1. V3Rh/ZnTe(110): ML-r2SCAN interfacial energy per unit area (γ_int) 1.34 J/m2
2. BaZnPtTe3 [P4/nmm], (110) surface: ML-RPBE DFT-RPBE adsorption energy E_ads of N 1.73 eV
3. tetragonal GePdRuSc2 [P4/mmm]: ML-r2SCAN E_form -0.72 eV/atom
4. Ca2SiO4(100) (Pnma)/B6P(01-12) (R-3m) interface: ML-r²SCAN+rVV10 with HSE06 band edges valence band step from B6P to Ca2SiO4 -2.43 eV
5. Na3TiBi3O11 [Cm]: ML-r²SCAN+U bulk elastic modulus 81 GPa
6. orthorhombic S3Sc4 [Cmmm], S and Sc on each other's sites, charge: 0: ML-r2SCAN close anti-site pair energy 6.83 eV
7. Nb4N5(001) (I4/m) covered by Ni3Se2(10-11) (R32): ML-r²SCAN+rVV10 (remark: this method failed a lab check) separation work 1.31 J/m2
8. trigonal Bi2Ca2O7 [P3_121], (10-10) surface plane: ML-r2SCAN specific surface energy 1.07 J/m2
9. tetragonal CuSr2 [P4/nmm], (100) surface plane: ML-r2SCAN workfunction 2.65 eV
10. a-PbO–CaO (62 mol% PbO, 38 mol% CaO): ML-r²SCAN with HSE06's shift (remark: a learned potential made the glass; this method failed a lab check) estimated optical band gap E_g from the Tauc plot 2.59 eV
11. triclinic F20Ge4HgSc3 [P-1]: ML-DD-r²SCANH with spin-orbit coupling estimated VBM–CBM gap 5.00 eV
12. Zn71Cu29 metallic glass (at.%): ML-r2SCAN (remark: a learned potential made the glass; the modulus is about 15% above a fully relaxed glass's) E 79 GPa